Neural-network predictions (not first-principles results):

Task: estimate the ML-r²SCAN+rVV10 with HSE06 band edges result for F(Se) in Ba2SiSe4 (P2_1/m, No. 11) (remark: further charges may be stable).
Answer: transition level ε(+1/0) measured from the VBM 1.9 eV